VLa2Te4 (C2/c) (at 300 K) was studied in ML-r2SCAN+U, where its median heat-carrier MFP equals 20.7 nm. cubic Na3Rb3In2F12 (Ia-3d) (temp. 300 K) was studied in ML-DFT (r2SCAN), where its median heat-carrier MFP equals 9.5 nm. Within ML-r2SCAN+U, tetragonal TaNbO4 (I4_1md) (temp. 300 K) is found to have a median heat-carrier MFP of 47 nm. Within ML-r2SCAN+U, BaMnP2O7 (P21/c) (at 300 K) is found to have a median heat-carrier MFP of 18.1 nm. orthorhombic AsTe(TeH) (Pnma) (temp. 300 K) was studied in ML-r2SCAN+U, where its median heat-carrier MFP equals 8.9 nm. triclinic Bi3TaO7 (P-1) (temp. 300 K) was studied in ML-r2SCAN+U, where its median heat-carrier MFP equals 6.4 nm. tetragonal Al2NaSb (I-42d) (temp. 300 K) was studied in ML-r2SCAN+rVV10, where its median heat-carrier MFP equals 27.7 nm. Ag3(NO3)2 (P-1) (at 300 K) was studied in ML-r2SCAN+rVV10, where its median heat-carrier MFP equals 4.1 nm. monoclinic PrSnF7 (P2_1/c) (temp. 300 K) was studied in ML-DFT (r2SCAN), where its median heat-carrier MFP equals 21.2 nm. triclinic Ba2Co(MnO3)3 (P-1) (temp. 300 K) was studied in ML-r2SCAN+U, where its median heat-carrier MFP equals 26.8 nm. Within ML-r2SCAN+U, Sr2CaCuY2F14 (C2/c) (at 300 K) is found to have a median heat-carrier MFP of 11.5 nm. Within ML-DFT (r2SCAN), Zr6TiGeO16 (Immm) (at 300 K) is found to have a median heat-carrier MFP of 7.5 nm. BaSi2Au2S8 (I41/a) (at 300 K) was studied in ML-DFT (r2SCAN), where its median heat-carrier MFP equals 23.3 nm. Within ML-DFT (r2SCAN), Cs8K3Li3Te2S22 (P21/c) (at 300 K) is found to have a median heat-carrier MFP of 13.9 nm. Within ML-r2SCAN+rVV10, tetragonal BiIn2S4 (P4/nnc) (temp. 300 K) is found to have a median heat-carrier MFP of 45 nm. orthorhombic KSr2F5 (Cmcm) (temp. 300 K) was studied in ML-DFT (r2SCAN), where its median heat-carrier MFP equals 11.7 nm. Within ML-DFT (r2SCAN), tetragonal Cs2SiTe3Au2S7 (I-4) (temp. 300 K) is found to have a median heat-carrier MFP of 6.9 nm. Within ML-r2SCAN+rVV10, Cs2AgAuI6 (I4/mmm) (at 300 K) is found to have a median heat-carrier MFP of 4.7 nm. orthorhombic SrFe4O7 (Pmn2_1) (temp. 300 K) was studied in ML-DFT (r2SCAN), where its median heat-carrier MFP equals 3.58 nm. orthorhombic K3Sr3As2PS12 (Pnma) (temp. 300 K) was studied in ML-r2SCAN+rVV10, where its median heat-carrier MFP equals 8.9 nm. monoclinic K9Na4V2B3As10 (C2/c) (temp. 300 K) was studied in ML-r2SCAN+rVV10, where its median heat-carrier MFP equals 14.0 nm. rhombohedral CaY2TiO6 (R3) (temp. 300 K) was studied in ML-DFT (r2SCAN), where its median heat-carrier MFP equals 63 nm. Within ML-DFT (r2SCAN), CuMgP2O7 (P-1) (at 300 K) is found to have a median heat-carrier MFP of 28.3 nm. rhombohedral Na2CaTb2Sc2S8 (R3m) (temp. 300 K) was studied in ML-DFT (r2SCAN), where its median heat-carrier MFP equals 24.7 nm. Eu3ZnHg4Te8 (Cm) (at 300 K) was studied in ML-DFT (r2SCAN), where its median heat-carrier MFP equals 11.7 nm. triclinic Gd3AlCrS7 (P1) (temp. 300 K) was studied in ML-DFT (r2SCAN), where its median heat-carrier MFP equals 33.3 nm. Within ML-r2SCAN+U, monoclinic MnAlF5 (C2/c) (temp. 300 K) is found to have a median heat-carrier MFP of 2.14 nm. Within ML-DFT (r2SCAN), orthorhombic K2O2 (Cmce) (temp. 300 K) is found to have a median heat-carrier MFP of 11.1 nm. monoclinic Ba2SiTe2S2 (P2_1/m) (temp. 300 K) was studied in ML-r2SCAN+rVV10, where its median heat-carrier MFP equals 26.7 nm. Within ML-DFT (r2SCAN), tetragonal Y2Ti2O5Se2 (I4/mmm) (temp. 300 K) is found to have a median heat-carrier MFP of 18.3 nm. Within ML-DFT (r2SCAN), monoclinic SrSnLaBiO6 (Pc) (temp. 300 K) is found to have a median heat-carrier MFP of 22.2 nm. Sr4CaSi2Au2S12 (I41/a) (at 300 K) was studied in ML-DFT (r2SCAN), where its median heat-carrier MFP equals 18.8 nm.